# Values estimated by a neural network for real and hypothetical materials (not calculations)

lanthanum copper indium oxide LaCu2InO5 (No. 11), H in an interstitial position | ML-r²SCAN with HSE06 band edges (remark: further charges may be stable) | donor level (+1/0) above Ev: 2.14 eV
tetragonal BaWO4(101) on a hexagonal SrCuAs(10-10) substrate | ML-r²SCAN+rVV10 with HSE06 band edges | valence band step from SrCuAs to BaWO4: -5.05 eV
a-As45Te35Sb20 | ML-r²SCAN with HSE06's shift (remark: a learned potential made the glass; this method failed a lab check) | predicted Tauc gap energy ET: 0.57 eV
intermetallic Ca2Au7Ga2 (No. 12) | ML-DFT-r2SCAN | plasma frequency ωp: 4.87 eV
cesium potassium gallium oxide CsK3Ga8O14 (No. 115) | ML-HSEsol | predicted energy band gap: 4.41 eV
Hf15Mn12V3Zn3Ru5 (No. 160) | ML-DFT-r2SCAN | modulus of rigidity: 77 GPa
palmierite (K2Pb(SO4)2), vanadium atom occupying a Pb lattice site, Δμ at the growth limit of lowest defect ΔHf | ML-r²SCAN with HSE06 band edges (remark: further charges may be stable) | formation energy for EF in the middle of the band gap: 1.49 eV
SrMg3P6 (Fmm2) | ML-DFT-r2SCAN | predicted energy band gap: 1.26 eV
yttrium zinc titanium oxide Y2ZnTiO6 (No. 14), 300 K | ML-DFT-r2SCAN | kL (no isotope scattering): 3.9 W m⁻¹ K⁻¹
tantalum chromium carbide Ta2Cr2C3 (No. 12) | ML-DFT-r2SCAN | formation enthalpy: -0.39 eV atom⁻¹
copper molybdenum selenide Cu2MoSe4 (No. 121) | ML-r²SCAN+rVV10 | modulus of rigidity: 19.0 GPa
Zn3Co (Pnma), (010) surface | an ML model of the study of adsorption in HSE06+D4 (starting from r²SCAN's structures) | H adsorption energy (HSE06+D4): -0.41 eV
hafnium iron cobalt sulfide Hf3Fe9Co3S14 (No. 160) | ML-r²SCAN+rVV10, quasi-harmonic to first order | r²SCAN orientation-averaged coefficient of linear thermal expansion at 300 K: 8.0 ppm/°C
InP/Zn0.8125Cd0.125Mg0.0625Te on In0.25Ga0.75Sb(001) | ML-HSE06+SOC (remark: this method failed a lab check) | valence band step from Zn0.8125Cd0.125Mg0.0625Te to InP: -0.06 eV
actinium rhodium fluoride AcRhF7 (No. 4), 300 K | ML-DFT-r2SCAN | kL (no isotope scattering): 1.28 W m⁻¹ K⁻¹
amorphous Al50As28Ca22 alloy | ML-r²SCAN+rVV10 (remark: a learned potential made the glass) | formation energy E_f: -0.49 eV atom⁻¹